# Predictions of a model fitted to DFT for real and hypothetical materials (not first-principles results)

Crystal; Symmetry; Method; Result
monoclinic Sr2MgNpSe4; P2/m; ML-DFT-r2SCAN; energy separation to the next conduction band of the same spin 0.10 eV
rhombohedral GdBiO3; R-3; ML-r2SCAN shifted to the HSE06 gap; real part of the refractive index for E ∥ c at 589 nm 2.24
Ra3La3YGe9S18; P4/mmm; ML-r2SCAN + SOC; coefficient α of the linear-in-k spin splitting in the conduction band 0.0000 eV Å
CeTiO4; Cmme; ML-r2SCAN shifted to the HSE06 gap; Abbe number 14.1